lead diselenide (PbSe$_2$) (space group Pa$\bar{3}$), interstitial hydrogen by ML-r²SCAN+rVV10 with HSE06 band edges (remark: further charges may be stable) -> transition level ε(0/−) measured from the VBM 0.00 eV
LaNbO4 (space group P21/c), Nb vacancy by ML-HSE06 hybrid DFT (remark: further charges may be stable) -> transition level ε(0/−) measured from the VBM 1.87 eV
BaIr$_4$Se$_8$ (space group C2/m), selenium-on-barium antisite by ML-HSE06 hybrid DFT (remark: further charges may be stable) -> transition level ε(0/−) measured from the VBM 0.82 eV
Li$_2$CdSnS$_4$ (space group I$\bar{4}$), vacant tin site by ML-r²SCAN+rVV10 with HSE06 band edges (remark: further charges may be stable) -> transition level ε(0/−) measured from the VBM 2.49 eV
CuMg$_2$GaSe$_4$ (space group I$\bar{4}$2m), magnesium-on-gallium antisite by ML-r²SCAN with HSE06 band edges (remark: further charges may be stable) -> transition level ε(0/−) measured from the VBM 0.41 eV
SiO2 (space group P3221), Sn on Si's site by ML-r2SCAN meta-GGA (remark: further charges may be stable) -> transition level ε(0/−) measured from the VBM 6.27 eV
Ag$_2$MgSiS$_4$ (space group I$\bar{4}$2m), vacant silver site by ML-DD-RSH-CAM (remark: further charges may be stable) -> transition level ε(0/−) measured from the VBM 0.29 eV
YTaCo$_2$Sb$_2$ (space group Pmn2$_1$), titanium dopant on a tantalum site by ML-r²SCAN with HSE06 band edges (remark: further charges may be stable) -> transition level ε(0/−) measured from the VBM 0.14 eV